compound, space group, case, functional, result
(1 1 0) monoclinic P₂Te₄O₁₃ surface, #14, -, an ML model of the study of adsorption in HSE06+D4 (starting from r²SCAN's structures), HSE06-D4 adsorption energy of NH₃ -1.23 eV
(0 0 1) triclinic Mg₁₀In₃GaS₁₆ surface, #2, -, ML-r²SCAN, adsorption energy E_ads of H at the r2SCAN level 0.77 eV
(0 0 1) tetragonal Li₇SrCo₁₀Al₁₂ surface, #129, -, an ML model of the study of adsorption in HSE06+D4 (starting from r²SCAN's structures), energy of adsorption of fluorine from D4-corrected HSE06 -1.79 eV
(0001) trigonal Sc₂InN₃ surface, #164, -, ML-RPBE, ΔE_H (RPBE) -0.53 eV
Fe13Al3, Pm-3m, (100) surface, ML-RPBE, ΔE_COOH* (RPBE) -1.18 eV
(0 0 1) tetragonal Ti₄NbN₄ surface, #87, -, ML-RPBE, ΔE_N (RPBE) -2.37 eV
(1 1 0) cubic Al₁₁In₃Cu₁₆Pt₆ surface, #225, -, ML-RPBE, ΔE_CH₃* (RPBE) 0.75 eV
TaNb4N5, Immm, (105) surface, ML-RPBE, ΔE_OH* (RPBE) -1.18 eV
(2 1 0) orthorhombic ThGe surface, #62, -, ML-RPBE, ΔE_N (RPBE) -1.45 eV
CdSnAs2, I-42d, (001) surface, an ML model of the study of adsorption in HSE06 (starting from r²SCAN+rVV10's structures), ΔE_S* (HSE06) -0.09 eV
(1 1 2) orthorhombic BaMg₃Al₂ surface, #62, -, ML-r²SCAN, adsorption energy E_ads of F at the r2SCAN level -2.69 eV
Mg2Ga2O5, P21/m, (10-1) surface, ML-RPBE, ΔE_H (RPBE) 1.19 eV
(1 1 6) tetragonal Mg₄Ir₂Au surface, #139, -, an ML model of the study of adsorption in HSE06+D4 (starting from r²SCAN's structures), energy of adsorption of fluorine from D4-corrected HSE06 -1.94 eV
Ca5Ir3O12, P-62m, (10-10) surface, an ML model of the study of adsorption in HSE06+D4 (starting from r²SCAN's structures), energy of adsorption of hydrogen from D4-corrected HSE06 -1.89 eV
(0 1 0) orthorhombic HfTa₂N₄ surface, #63, -, ML-RPBE, ΔE_O (RPBE) -1.38 eV
(1 0 0) tetragonal Zr₈Si₃Tc₂Ru₄N surface, #139, -, "ML-BEEF-vdW, on RPBE's structures", BEEF-vdW oxygen adsorption energy E_ads -2.50 eV
(1 1 1) orthorhombic Nb₃Co₂Au₃ surface, #51, -, ML-RPBE, ΔE_S (RPBE) -2.38 eV
(1 1 0) tetragonal Fe₃Pt₄Pr surface, #123, -, ML-r²SCAN, adsorption energy E_ads of O at the r2SCAN level -0.86 eV
(0 0 1) tetragonal Ca₁₀Te₁₉ surface, #86, -, ML-RPBE, ΔE_N (RPBE) 1.42 eV
K2Au3Te3, R32, (10-11) surface, ML-r²SCAN, adsorption energy E_ads of H at the r2SCAN level 0.06 eV
(112̄0) rhombohedral LaYMg₁₇ surface, #160, -, ML-RPBE, ΔE_CH₃* (RPBE) 0.35 eV
(3 2 1̄) monoclinic MnVO₄ surface, #8, -, an ML model of the study of adsorption in HSE06+D4 (starting from r²SCAN's structures), HSE06-D4 adsorption energy of OH 1.23 eV
(1 0 0) orthorhombic Sr₂CeZnS₅ surface, #36, -, an ML model of the study of adsorption in HSE06 (starting from r²SCAN+rVV10's structures), ΔE_S* (HSE06) 0.09 eV
(2 1 1) tetragonal CrNb₁₁N₆ surface, #136, -, an ML model of the study of adsorption in HSE06 (starting from r²SCAN's structures), ΔE_N* (HSE06) -2.58 eV
(1 0 0) monoclinic CuHfO₃ surface, #7, -, ML-RPBE, ΔE_N (RPBE) 2.45 eV
(2 1 1) L12 PuPb₃ surface, -, -, ML-RPBE, ΔE_NH₂* (RPBE) -0.33 eV
TaTe, R-3m, (01-18) surface, an ML model of the study of adsorption in HSE06 (starting from r²SCAN's structures), ΔE_ads(OH) at the HSE06 level -0.56 eV
(1110) tetragonal CrFePt₂ surface, #119, -, an ML model of the study of adsorption in HSE06 (starting from r²SCAN's structures), ΔE_H* (HSE06) -0.62 eV
(2 0 1) tetragonal Y₄Mg₃Co surface, #123, -, ML-RPBE, ΔE_O (RPBE) -3.00 eV
Sr3Li2O6, I4/mmm, (001) surface, "ML-BEEF-vdW, on RPBE's structures", CO adsorption energy (BEEF-vdW) -0.76 eV
(0 0 1) tetragonal HfZr₂Co₃C₄ surface, #99, -, an ML model of the study of adsorption in HSE06 (starting from r²SCAN's structures), ΔE_H* (HSE06) -0.46 eV
(1 3 0) monoclinic MnZn₆Ga₂ surface, #12, -, ML-RPBE, ΔE_H (RPBE) 0.21 eV